Machine-learning estimates for real and hypothetical materials (not simulated directly)

K2IrBr2Cl4 (Pnma) | ML-r2SCAN+rVV10 | electron band mass 6.3 m_e
melt-quenched amorphous Ga29Ge44Si21S6 | ML-r2SCAN+D3 (remark: a learned potential made the glass) | predicted energy gap excluding band tails 1.56 eV
Zn4CuI6Br4 (R-3m) | ML-hybrid DFT (HSE06) | predicted electronic band gap 1.32 eV
AlO (Fm-3m) | ML-r2SCAN+rVV10 | predicted electronic band gap 0.00 eV
Na3Sc3(BO3)4 (P63mc), (0001) surface | ML-r2SCAN+rVV10 | ionization potential (IP) 4.87 eV
trigonal SrMg2Sb2(0001) grown on SrMgGe(001) (Pnma) | ML-r2SCAN+rVV10 with HSE06 band edges | Ev(film) - Ev(substrate) -0.90 eV
amorphous Hf0.67Sc0.21Si0.09Al0.03OxNy (N/(N+O) = 0.5) | ML-r2SCAN+rVV10 (remark: a learned potential made the glass) | per-atom formation energy -2.64 eV/atom
BaGeSiS4 (P21/m), N on Ge's site | ML-r2SCAN+rVV10 with HSE06 band edges (remark: further charges may be stable) | (1+/0) CTL above the VBM 1.09 eV